| formula | space group | theory | high-frequency dielectric constant ε∞ (r2SCAN) |
|---|---|---|---|
| GdScO3 | Imma | ML-DFT (r2SCAN) | 4.6 |
| CsZr2N3 | #187 | ML-DFT (r2SCAN) | 7.5 |